Calculated results with some random noise added

m-HfO2, Ti–Sc complex (Ti_Hf–Sc_Hf) by approximate hybrid DFT (HSE06) => association energy for (Sc_Hf-Ti_Hf)^-2 from Sc_Hf^-1 + Ti_Hf^-1 (isolated defects minus complex) -0.36 eV